# Values estimated by a neural network for possibly hypothetical materials

[ML-r2SCAN+rVV10] tetragonal Ba₁₄Zn₅Bi₉ (space group I4̄m2, tetragonal): C_abs/V of a small sphere in water (400–700 nm) = 11.3 μm²/μm³
[ML-r2SCAN+rVV10 shifted to the HSE06 gap] triclinic C₂₀H₁₄F₂Ti₂ (space group P1, triclinic): direct absorption edge (α = 1 μm⁻¹) = 3.33 eV
[ML-r2SCAN meta-GGA] CaAg3Bi2TeF9 (space group P4/nmm): stabilisation energy of the electron polaron = 110 meV
[ML-r2SCAN meta-GGA] monoclinic Cu₂₇Pb₂Nb₂₄Hf₄ (space group C2/m, monoclinic): density = 9.6 g/cm^3